{"formula": "trigonal Ge2As2Se5", "sg": "P-3m1", "xc": "ML-r²SCAN+rVV10 shifted to the HSE06 gap", "birefringence at 589 nm": 1.11}
{"formula": "Cr3SeBr4Cl3", "sg": "P3m1", "xc": "ML-r²SCAN+rVV10 shifted to the HSE06 gap", "birefringence at 589 nm": 0.221}
{"formula": "FeTeAsO6", "sg": "P42nm", "xc": "ML-r²SCAN+U shifted to the HSE06 gap", "birefringence at 589 nm": 0.25}
{"formula": "trigonal Rb2GdDyS4", "sg": "P-3m1", "xc": "ML-r²SCAN+rVV10 shifted to the HSE06 gap", "birefringence at 589 nm": 0.116}
{"formula": "monoclinic CsHg2I5", "sg": "P2_1/m", "xc": "ML-r²SCAN+rVV10 shifted to the HSE06 gap", "birefringence at 589 nm": 0.40}
{"formula": "AgHg2IrBr6", "sg": "P-3m1", "xc": "ML-r²SCAN+rVV10 shifted to the HSE06 gap", "birefringence at 589 nm": 0.178}
{"formula": "HgCdI2", "sg": "R3m", "xc": "ML-r²SCAN+rVV10 shifted to the HSE06 gap", "birefringence at 589 nm": 0.054}
{"formula": "monoclinic NaCo2O4", "sg": "C2/c", "xc": "ML-r²SCAN+U shifted to the HSE06 gap", "birefringence at 589 nm": 0.54}